a-Nb-Ge-Sb (38 at.% Ge and 17 at.% Sb, balance Nb) by ML-r2SCAN+rVV10 (remark: a learned potential made the glass) → formation energy -0.13 eV per atom
amorphous Si13In45Se42 by ML-r2SCAN+rVV10 (remark: a learned potential made the glass) → formation energy -0.37 eV per atom
amorphous Si86N14 at 2.503 g/cm³ by ML-r2SCAN+rVV10 (remark: a learned potential made the glass) → formation energy 0.01 eV per atom
a-C-H-O-Si (33 at.% H, 16 at.% O and 15 at.% Si, balance C, density 2.309 g/cm³) by ML-r2SCAN+rVV10 (remark: a learned potential made the glass) → formation energy -0.52 eV per atom
a-SiAlON (20.8 at.% Si, 19.2 at.% Al, 39.6 at.% O and 20.4 at.% N) by ML-r2SCAN+rVV10 (remark: a learned potential made the glass) → formation energy -2.36 eV per atom
amorphous tin germanium hafnium silicon oxide (Sn0.63Ge0.21Hf0.12Si0.04O2) by ML-r2SCAN+rVV10 (remark: a learned potential made the glass) → formation energy -1.99 eV per atom
a-Te-As-Sb (24 at.% As and 8 at.% Sb, balance Te) by ML-r2SCAN+rVV10 (remark: a learned potential made the glass) → formation energy 0.10 eV per atom
Co-Zr-B amorphous alloy (31 at.% Zr and 29 at.% B, balance Co) by ML-DFT-r2SCAN (remark: a learned potential made the glass) → formation energy -0.25 eV per atom
amorphous tungsten aluminum zirconium oxide (Al/(W+Al+Zr) = 0.28, Zr/(W+Al+Zr) = 0.2) by ML-r2SCAN+rVV10 (remark: a learned potential made the glass) → formation energy -2.68 eV per atom
amorphous B88Si10Al2 oxide by ML-r2SCAN+rVV10 (remark: a learned potential made the glass) → formation energy -2.61 eV per atom
amorphous zirconium phosphorus oxide (Zr0.92P0.08O2.04) by ML-r2SCAN+rVV10 (remark: a learned potential made the glass) → formation energy -3.57 eV per atom
amorphous Zr84Hf10Ti6 oxide by ML-r2SCAN+rVV10 (remark: a learned potential made the glass) → formation energy -3.66 eV per atom
amorphous Zr62Ca21B10P7 by ML-DFT-r2SCAN (remark: a learned potential made the glass) → formation energy -0.10 eV per atom
amorphous Co76P16B8 by ML-DFT-r2SCAN (remark: a learned potential made the glass) → formation energy -0.08 eV per atom
Mo-B-Ti-W amorphous alloy (38 at.% B, 7 at.% Ti and 4 at.% W, balance Mo) by ML-DFT-r2SCAN (remark: a learned potential made the glass) → formation energy -0.13 eV per atom
amorphous lanthanum titanium hafnium oxide (Ti/(La+Ti+Hf) = 0.28, Hf/(La+Ti+Hf) = 0.26) by ML-r2SCAN+rVV10 (remark: a learned potential made the glass) → formation energy -3.68 eV per atom
amorphous hafnium aluminum lanthanum oxide (Hf0.77Al0.15La0.08O1.885) by ML-r2SCAN+rVV10 (remark: a learned potential made the glass) → formation energy -3.68 eV per atom
amorphous Si74Al18Zr8 oxynitride with 57% N by ML-r2SCAN+rVV10 (remark: a learned potential made the glass) → formation energy -1.91 eV per atom
amorphous hafnium boron silicon oxide (B/(Hf+B+Si) = 0.32, Si/(Hf+B+Si) = 0.03) by ML-r2SCAN+rVV10 (remark: a learned potential made the glass) → formation energy -3.36 eV per atom
amorphous B84Si16 at 2.172 g/cm³ by ML-r2SCAN+rVV10 (remark: a learned potential made the glass) → formation energy 0.29 eV per atom
amorphous Ge18Te82 by ML-r2SCAN+rVV10 (remark: a learned potential made the glass) → formation energy 0.09 eV per atom
amorphous Ni59Ag41 oxide by ML-r2SCAN+rVV10 (remark: a learned potential made the glass) → formation energy -0.77 eV per atom
a-SnTeSe (atomic ratio Sn:Te:Se = 60:20:20) by ML-r2SCAN+rVV10 (remark: a learned potential made the glass) → formation energy -0.09 eV per atom
a-Al-Se-Bi (34 at.% Se and 30 at.% Bi, balance Al) by ML-r2SCAN+rVV10 (remark: a learned potential made the glass) → formation energy -0.55 eV per atom